Estimated by a model fitted to DFT

With ML-r²SCAN+rVV10, we obtain for Ti(10-10) (P6_3/mmc)/HfW2(111) (Fd-3m) a work of separation of 5.61 J/m². With ML-r²SCAN+rVV10, we obtain for PdSi(101) (Pnma)/BaH2(001) (Pnma) (remark: this method failed a lab check: work of separation) a work of separation of 1.22 J/m². Calculations on HfGe2(010) (Cmcm)/FePt(100) (P4/mmm) with ML-r²SCAN+rVV10 yield a work of separation of 3.99 J/m². With ML-r²SCAN+rVV10, we obtain for HfB2(10-11) (P6/mmm)/CuI(110) (F-43m) (remark: this method failed a lab check: work of separation) a work of separation of 1.35 J/m². Calculations on ScB2(10-11) (P6/mmm)/Si(110) (Fd-3m) with ML-r²SCAN+rVV10 (remark: this method failed a lab check: work of separation) yield a work of separation of 2.67 J/m². Calculations on NdSe(100) (Fm-3m)/V3B4(112) (Immm) with ML-r²SCAN+rVV10 yield a work of separation of 2.07 J/m². Calculations on VTc(100) (Pm-3m)/GeS(100) (Pnma) with ML-r²SCAN+rVV10 (remark: this method failed a lab check: work of separation) yield a work of separation of 2.76 J/m². With ML-r²SCAN+rVV10, we obtain for P42/mnm Ti2N(110) on Pm-3m Sr3SnO(100) a work of separation of 2.02 J/m². With ML-r²SCAN+rVV10, we obtain for WN(10-12) (P-6m2)/Au(100) (Fm-3m) a work of separation of 3.86 J/m². Calculations on Mn3Ga(001) (I4/mmm)/CaO(100) (Fm-3m) with ML-r²SCAN+rVV10 (remark: this method failed a lab check: work of separation) yield a work of separation of 1 J/m². With ML-r²SCAN+rVV10, we obtain for ScNi2(111) (Fd-3m)/AgBr(100) (Fm-3m) (remark: this method failed a lab check: work of separation) a work of separation of 2.14 J/m². Calculations on Cmmm Ta5B6(010) on Im-3m Cr(110) with ML-r²SCAN+rVV10 yield a work of separation of 5.53 J/m². With ML-r²SCAN+rVV10, we obtain for Pm-3m BaMoO3(110) on Pm-3m PrMg(100) a work of separation of 2.46 J/m². Calculations on the WO2(100) (tugarinovite type)/Co(0001) interface with ML-r²SCAN+rVV10 (remark: this method has passed no lab check, and failed one on pairs that react) yield a work of separation of 2.25 J/m². With ML-r²SCAN+rVV10, we obtain for TiH2(112) (I4/mmm)/BN(110) (F-43m) (remark: this method failed a lab check: work of separation) a work of separation of 1.46 J/m². With ML-r²SCAN+rVV10, we obtain for Ir3Ge7(100) (Im-3m)/Ca2AsI(10-14) (R-3m) (remark: this method failed a lab check: work of separation) a work of separation of 1.11 J/m².